Neither calculated nor measured, every value below is a machine-learned model's estimate of what the named method would find. Some random noise has been added.

The surrogate HSE06 complex binding energy (sum of the two neutral formation energies minus that of the neutral pair) for the Ba-on-Sn substitution and interstitial Sc on neighbouring sites in SnO (P4/nmm) is 0.9 eV.
When the Mg(0001)/HfO2(-111) (baddeleyite structure) junction incorporating 12.6 atoms/nm² of B (remark: not checked against measurements) is treated with surrogate r2SCAN, the interfacial work of separation is 0.6 J/m2.
When the interface between Rh(001) and MoN(10-11) (δ-MoN structure) containing S at a dose of 5.8e14 cm^-2 (remark: this method has passed no lab check, and failed one on pairs that react) is treated with surrogate r2SCAN+rVV10, the interfacial work of separation is about 2.0 J/m2.
Density functional theory with surrogate r2SCAN puts the segregation energy (negative when the best interface site is more stable than a site inside the semiconductor) for the amorphous Lu0.8Ti0.2O1.6/Si(001) heterointerface hosting the Be-on-Si substitution (remark: an idealized interface; a learned potential made the glass) at -1.0 eV.
This section concerns one Sb atom in place of a host Ti atom and the Se_O substitutional defect on neighbouring sites in anatase TiO2, whose pair binding strength (energy by which the neutral pair lies below its separate neutral constituents) in surrogate HSE06 is -0.47 eV.
For interstitial Fe at the buried interface of Gd3Si5-covered Ge(001) (remark: an idealized interface), the interfacial segregation energy at the surrogate r2SCAN level of theory is -3.2 eV.
With surrogate r2SCAN, the segregation energy per atom (most stable interface position minus a position inside the semiconductor) for one S atom in an interstitial position at an interface site in the Er (hcp)/Si(110) stack (remark: an idealized interface) is -3.9 eV.
Using surrogate HSE06, we find that the pair binding energy for the Te_O substitutional defect as a nearest neighbour of a single Ba atom replacing Zr in ZrSiO4 (remark: all defects neutral) is 2.05 eV.
With exchange and correlation described by surrogate r2SCAN, the bulk-to-interface transfer energy (dopant energy at the best interface site minus that in the semiconductor) for a single Al interstitial at the boundary between SiGe(001) and a film of YAs (rock salt) (remark: an idealized interface) is -1.6 eV.
For the interfacial dopant segregation energy of a substitutional Sb atom at the interface of Si(111) with an overlayer of Bi (arsenic type) (remark: an idealized interface), surrogate r2SCAN yields about -1.4 eV.
Density functional theory with surrogate HSE06 puts the vacancy-dopant cluster binding energy (amount by which the neutral cluster lies below all its isolated neutral parts) for the dopant-decorated vacancy SbS3V in Ge (Fd-3m) at 8.05 eV.
Within the surrogate HSE06 approximation, the pairing energy (isolated neutral defects minus neutral pair, positive if bound) for the V_Mo defect and an extra vanadium atom on the monolayer on neighbouring sites in monolayer MoS2 takes the value about 7.4 eV.
If surrogate r2SCAN is used for the Al_i defect sitting between the YGa6 film and the Si(001) surface (remark: an idealized interface), the resulting dopant segregation energy is about -1.8 eV.
Surrogate HSE06 puts the trapping energy (energy released when the neutral cluster binds one more neutral interstitial) for the vacancy-centred BeV cluster in silicon after capturing an interstitial B atom at 6.0 eV.
Surrogate HSE06 predicts the neutral complex binding energy for the first-neighbour pair formed by an extra Ni atom between lattice sites and Y on the Zn sublattice in ZnTe to be 0.7 eV.
Using surrogate r2SCAN, we find that the bulk-to-interface segregation energy for one Al atom in an interstitial position at the Si(111) face beneath a layer of PdCoO2 (remark: an idealized interface) is -3.7 eV.
According to surrogate r2SCAN, the segregation energy per dopant atom for an interstitial Cu atom located at the Si(111)/Ni3Sn4 boundary (remark: an idealized interface) equals -1.4 eV.
